Output of a DFT surrogate for materials that may not exist (not calculations):

Within ML-r2SCAN, the (110) face of LiZnNbO₄ (lithium zinc niobium oxide) (P4₃22) is found to have a surface energy γ of 0.85 J/m^2.
Within ML-r2SCAN+rVV10, bilayer Ni2BiSe2 (remark: this method failed a lab check) is found to have a W_sep of 0.483 J/m^2.
Within ML-r2SCAN+rVV10, amorphous Hf61Si23Cu16 oxynitride with 50% N (remark: a learned potential made the glass) is found to have a mass density of 8.07 g/cm³.
Within ML-r2SCAN+rVV10, the Sb₂SiS₅(100) surface (I4mm) is found to have a surface energy γ of 0.20 J/m^2.